# Output of a DFT surrogate for known or invented materials (not calculations)

We ran ML-r²SCAN+rVV10 on orthorhombic BaLuLiTeS2 (Pna21) and found that its formation energy per atom including spin-orbit coupling is -2.00 eV atom⁻¹.
When rhombohedral K3Tl3SrBr8 (R-3m) is calculated with ML-r²SCAN+rVV10, the formation energy per atom including spin-orbit coupling is -1.60 eV atom⁻¹.
We ran ML-r²SCAN on LaHf4NbSi4 (P4/m) and found that its formation energy per atom including spin-orbit coupling is -0.75 eV atom⁻¹.
We ran ML-r²SCAN+rVV10 on monoclinic La4SiTePt2 (P2/m) and found that its formation energy per atom including spin-orbit coupling is -1.25 eV atom⁻¹.